Estimated by a model fitted to DFT

The Pd_{Si}-N_{i} complex in diamond cubic silicon was studied in ML-estimated HSE06 hybrid DFT, where its complex binding energy (isolated defects minus complex) for EF at the VBM equals 0.87 eV.
Hf on Zr's site next to interstitial Cu in monoclinic ZrO2 in P21/c was studied in ML-estimated HSE06 hybrid DFT, where its complex binding energy (isolated defects minus complex) for (Hf_{Zr}-Cu_{i})[3+] formed from Hf_{Zr}[0] + Cu_{i}[3+] equals 0.03 eV.
The Cd_{Hf}-Sr_{Zr} complex in ordered Hf0.5Zr0.5O2 in No. 7 (ordered alloy phase) was studied in estimated HSE06 hybrid DFT, where its complex binding energy (isolated defects minus complex) for (Cd_{Hf}-Sr_{Zr})[2-] formed from Cd_{Hf}[2-] + Sr_{Zr}[0] equals 0.8 eV.
Interstitial O next to interstitial O in wurtzite GaN in P63mc was studied in estimated HSE06 hybrid DFT, where its complex binding energy (isolated defects minus complex) for neutral defects equals 0.85 eV.
Within ML-predicted HSE06 hybrid DFT, the Ca_{C}-O_{C} complex in beta-silicon carbide is found to have a complex binding energy (isolated defects minus complex) for (Ca_{C}-O_{C})[+] formed from Ca_{C}[-] + O_{C}[2+] of 2.17 eV.
The Sn_{Hf}-Mn_{i} complex in monoclinic hafnium oxide in No. 14 was studied in ML-predicted HSE06 hybrid DFT, where its complex binding energy (isolated defects minus complex) for (Sn_{Hf}-Mn_{i})[2+] formed from Sn_{Hf}[0] + Mn_{i}[2+] equals 0.27 eV.
Within surrogate HSE06 hybrid DFT, the O_{C}-Cr_{i} complex in carbon in No. 227 is found to have a complex binding energy (isolated defects minus complex) for neutral defects of 5.52 eV.